ML-r²SCAN+rVV10 and r²SCAN gives In7AlSb8 (space group F-43m) a maximum harvesting FOM (e31,f)²/(ε_0ε_r) of 0.11 GPa.

ML-r²SCAN gives AgHgGeS3 (space group Cm) a maximum harvesting FOM (e31,f)²/(ε_0ε_r) of 2.81 GPa.

ML-r²SCAN+U and HSE06 gives ScMgMnSnO6 (space group Pc) a maximum harvesting FOM (e31,f)²/(ε_0ε_r) of 5.72 GPa.

ML-r²SCAN+U+rVV10 and HSE06 gives InVIF6 (space group P3) a maximum harvesting FOM (e31,f)²/(ε_0ε_r) of 0.90 GPa.

ML-r²SCAN+rVV10 and r²SCAN gives Cd8Se3S5 (space group I-4) a maximum harvesting FOM (e31,f)²/(ε_0ε_r) of 1.17 GPa.

ML-r²SCAN gives ZnBe2SeS2 (space group Cmc21) a maximum harvesting FOM (e31,f)²/(ε_0ε_r) of 0.25 GPa.

ML-r²SCAN predicts that Mg2ZnS3 (space group Imm2) has a maximum harvesting FOM (e31,f)²/(ε_0ε_r) of 1.17 GPa.

ML-r²SCAN+U and HSE06 predicts that Zn3CoFe8O16 (space group P-4m2) has a maximum harvesting FOM (e31,f)²/(ε_0ε_r) of 0.00 GPa.

ML-r²SCAN+rVV10 and r²SCAN gives As2S2Se (space group R3m) a maximum harvesting FOM (e31,f)²/(ε_0ε_r) of 5.99 GPa.

ML-r²SCAN gives ZnAlGaSeS3 (space group P1) a maximum harvesting FOM (e31,f)²/(ε_0ε_r) of 0.41 GPa.

ML-r²SCAN predicts that Cs2TiF6 (space group P321) has a maximum harvesting FOM (e31,f)²/(ε_0ε_r) of 0.00 GPa.

ML-r²SCAN gives K5Li6B11O22 (space group C2) a maximum harvesting FOM (e31,f)²/(ε_0ε_r) of 1.06 GPa.

ML-r²SCAN gives Th3As4 (space group I-43d) a maximum harvesting FOM (e31,f)²/(ε_0ε_r) of 0.75 GPa.

ML-r²SCAN gives LiCu2PS4 (space group Pmn21) a maximum harvesting FOM (e31,f)²/(ε_0ε_r) of 0.64 GPa.

ML-r²SCAN+rVV10 and r²SCAN predicts that MgBr2 (space group P63mc) has a maximum harvesting FOM (e31,f)²/(ε_0ε_r) of 0.04 GPa.

ML-r²SCAN predicts that BaGe(SO4)3 (space group R3c) has a maximum harvesting FOM (e31,f)²/(ε_0ε_r) of 1.28 GPa.